Approximate values from a learned model for possibly hypothetical materials:

IrAs3(110) (Im-3) with a CaCl2(010) (Pnnm) overlayer was studied in ML-r²SCAN+rVV10 with HSE06 band edges, where its valence band offset of CaCl2 with respect to IrAs3 equals -4.00 eV. Within ML-r²SCAN+rVV10 with HSE06 band edges, Pnma CaSnO3(100) on Fm-3m SrO(100) is found to have a valence band offset of CaSnO3 with respect to SrO of -1.67 eV. Within ML-r²SCAN+rVV10 with HSE06 band edges, InP(110) (F-43m) with a RbTmS2(0001) (R-3m) overlayer (remark: 4f levels left out) is found to have a valence band offset of RbTmS2 with respect to InP of 1.30 eV. Bi4Ge3O12(100) (I-43d) with a GdVO4(110) (I41/amd) overlayer was studied in ML-r²SCAN+rVV10 with HSE06 band edges (remark: 4f levels left out), where its valence band offset of GdVO4 with respect to Bi4Ge3O12 equals -0.91 eV. Within ML-r²SCAN+rVV10 with HSE06 band edges, Ba2TiO4(10-1) (P21/c) with a ZnSiN2(010) (Pna21) overlayer is found to have a valence band offset of ZnSiN2 with respect to Ba2TiO4 of 1.04 eV. Within ML-r²SCAN+rVV10 with HSE06 band edges, GeO2(10-10) (P3121) with a BeO(10-10) (P63mc) overlayer is found to have a valence band offset of BeO with respect to GeO2 of 0.27 eV. LaAsTe(101) (Pnma) with a BaSnO3(110) (Pm-3m) overlayer was studied in ML-r²SCAN+rVV10 with HSE06 band edges, where its valence band offset of BaSnO3 with respect to LaAsTe equals -3.00 eV. Fm-3m SnF3(100) on C2/c Ba2ZnO3(001), fit 2 was studied in ML-r²SCAN+rVV10 with HSE06 band edges, where its valence band offset of SnF3 with respect to Ba2ZnO3 equals -0.56 eV. ZrOS(100) (P213) with a Bi2MoO6(110) (Pca21) overlayer was studied in ML-r²SCAN+rVV10 with HSE06 band edges, where its valence band offset of Bi2MoO6 with respect to ZrOS equals -1.24 eV. Within ML-r²SCAN+rVV10 with HSE06 band edges, C2/c SrSiO3(11-1) on R-3c CaCO3(10-14) is found to have a valence band offset of SrSiO3 with respect to CaCO3 of -0.54 eV. Within ML-r²SCAN+rVV10 with HSE06 band edges, MoO3(100) (Pnma) with a CsAgO(110) (I4/m) overlayer is found to have a valence band offset of CsAgO with respect to MoO3 of 2.20 eV. Within ML-r²SCAN+rVV10 with HSE06 band edges, Fm-3m MnO(100) on Pm-3m BaSnO3(110) is found to have a valence band offset of MnO with respect to BaSnO3 of 1.76 eV. SrCu2O2(100) (I41/amd) with a Mg2Sn(111) (Fm-3m) overlayer was studied in ML-r²SCAN+rVV10 with HSE06 band edges, where its valence band offset of Mg2Sn with respect to SrCu2O2 equals 2.23 eV. CdZnTe2(100) (P-4m2) [zincblende (110)] with a TlAlF4(001) (P4/mmm) overlayer was studied in ML-r²SCAN+rVV10 with HSE06 band edges, where its valence band offset of TlAlF4 with respect to CdZnTe2 equals -1.62 eV. Within ML-r²SCAN+rVV10 with HSE06 band edges, SrMg2As2(0001) (P-3m1) with a La4O4Se3(100) (Amm2) overlayer is found to have a valence band offset of La4O4Se3 with respect to SrMg2As2 of -1.14 eV. Within ML-r²SCAN+rVV10 with HSE06 band edges, CaAgAs(10-10) (P-62m) with a MgBr2(0001) (P-3m1) overlayer is found to have a valence band offset of MgBr2 with respect to CaAgAs of -5.12 eV. Within ML-r²SCAN+rVV10 with HSE06 band edges, InAs(110) (F-43m) with a NaI(110) (Fm-3m) overlayer is found to have a valence band offset of NaI with respect to InAs of -1.75 eV. Within ML-r²SCAN+rVV10 with HSE06 band edges, Al4C3(0001) (R-3m) with a WS2(0001) (P63/mmc) overlayer is found to have a valence band offset of WS2 with respect to Al4C3 of -0.45 eV. BeO(10-10) (P63mc) with a Si3Ge(110) (P-4m2) [diamond structure (100)] overlayer was studied in ML-r²SCAN+rVV10 with HSE06 band edges, where its valence band offset of Si3Ge with respect to BeO equals 4.56 eV. Within ML-r²SCAN+rVV10 with HSE06 band edges, P42/mnm TiO2(100) on R-3 CaSnF6(11-20) is found to have a valence band offset of TiO2 with respect to CaSnF6 of 3.46 eV. Ag2BaSnSe4(100) (I222) with a CaSnO3(10-14) (R-3) overlayer was studied in ML-r²SCAN+rVV10 with HSE06 band edges, where its valence band offset of CaSnO3 with respect to Ag2BaSnSe4 equals -3.48 eV. CsBr(100) (Pm-3m) with a ScAlN2(100) (Pmc21) [wurtzite (11-20)] overlayer was studied in ML-r²SCAN+rVV10 with HSE06 band edges, where its valence band offset of ScAlN2 with respect to CsBr equals 2.49 eV. Within ML-r²SCAN+rVV10 with HSE06 band edges, PbZrO3(100) (Pbam) with a BiOBr(001) (P4/nmm) overlayer, fit 2 is found to have a valence band offset of BiOBr with respect to PbZrO3 of -2.29 eV. MgTe2(110) (Pa-3) with a SrMg2As2(0001) (P-3m1) overlayer was studied in ML-r²SCAN+rVV10 with HSE06 band edges, where its valence band offset of SrMg2As2 with respect to MgTe2 equals 0.40 eV. CuGaS2(110) (I-42d) with a MgGeP2(110) (I-42d) overlayer was studied in ML-r²SCAN+rVV10 with HSE06 band edges, where its valence band offset of MgGeP2 with respect to CuGaS2 equals -0.02 eV. BiScO3(010) (Cc) with a CaMg2As2(0001) (P-3m1) overlayer was studied in ML-r²SCAN+rVV10 with HSE06 band edges, where its valence band offset of CaMg2As2 with respect to BiScO3 equals 2.59 eV. BaS(100) (Fm-3m) with a GaAs(110) (F-43m) overlayer, fit 2 was studied in ML-r²SCAN+rVV10 with HSE06 band edges, where its valence band offset of GaAs with respect to BaS equals 1.14 eV. Within ML-r²SCAN+rVV10 with HSE06 band edges, BaSiF6(11-20) (R-3m) with a HfO2(110) (Pca21) overlayer is found to have a valence band offset of HfO2 with respect to BaSiF6 of 2.98 eV. C(100) (Fd-3m) with an Ag2BaSnS4(001) (I222) overlayer, fit 4 was studied in ML-r²SCAN+rVV10 with HSE06 band edges, where its valence band offset of Ag2BaSnS4 with respect to C equals 1.05 eV. Within ML-r²SCAN+rVV10 with HSE06 band edges, K2Te(111) (Fm-3m) with a HfO2(111) (Fm-3m) overlayer is found to have a valence band offset of HfO2 with respect to K2Te of -3.24 eV. Within ML-r²SCAN+rVV10 with HSE06 band edges, BaF2(111) (Fm-3m) with a HfS3(001) (P21/m) overlayer is found to have a valence band offset of HfS3 with respect to BaF2 of 2.50 eV. RbLaSe2(0001) (R-3m) with a DyCl3(021) (Cmcm) overlayer, fit 2 was studied in ML-r²SCAN+rVV10 with HSE06 band edges (remark: 4f levels left out), where its valence band offset of DyCl3 with respect to RbLaSe2 equals -4.38 eV.